Estimates, from a fitted model

ML-estimated thermal conductivity k [W/(m K)]:
Li2Tm2Ta2O9 is 2.64
MnN2 is 15.5
SmNi4As2 is 8.9
Cs5IO6 is 0.62
K4Tl2AgOs2Br15 is 0.360
CrIO is 5.8
SrAg2SnSe4 is 0.494
FeClS is 4.95